{"compound": "Ag2AuGe2Si3P6", "space_group": "Cm", "method": "ML-r2SCAN", "total (electronic + ionic) dielectric constant": 17}
{"compound": "AlTeBr", "space_group": "C2/m", "method": "ML-r2SCAN and r2SCAN+rVV10", "total (electronic + ionic) dielectric constant": 6.4}
{"compound": "Al12In2As8O33", "space_group": "C2", "method": "ML-r2SCAN", "total (electronic + ionic) dielectric constant": 8}
{"compound": "CsRbErMg2ScTe6", "space_group": "P3m1", "method": "ML-r2SCAN and r2SCAN+rVV10", "total (electronic + ionic) dielectric constant": 11}
{"compound": "SrGa3Fe3TiO12", "space_group": "R3", "method": "ML-r2SCAN+U and HSE06", "total (electronic + ionic) dielectric constant": 24}
{"compound": "Zn2CdTe3", "space_group": "Cc", "method": "ML-r2SCAN and r2SCAN+rVV10", "total (electronic + ionic) dielectric constant": 10}
{"compound": "Rb2Ag(BF4)F2", "space_group": "P1", "method": "ML-r2SCAN", "total (electronic + ionic) dielectric constant": 6.1}
{"compound": "FeBPO4(OH)2", "space_group": "P3221", "method": "ML-r2SCAN+U+rVV10 and HSE06", "total (electronic + ionic) dielectric constant": 7}